Estimates for ideal, clean interfaces

Formula & Theory & Remark & Work of separation W_sep [J/m^2] \\
\hline
Pnma Sb2Se3(100) on P4/nmm LaCuOSe(102) & surrogate r²SCAN+rVV10 & - & 0.52 \\
I4/mmm MoSi2(101) on I4/mmm VNi3(101) & surrogate r²SCAN+rVV10 & - & 4.67 \\
cubic HfC(100) on a scheelite-type CaWO₄(001) substrate & surrogate r²SCAN+rVV10 & this method failed a lab check: work of separation & 1.42 \\
orthorhombic AlGaN₂(010) [wurtzite (10-10)] on a SiC(111)B [F4̄3m] substrate & surrogate r²SCAN+rVV10 & - & 3.03 \\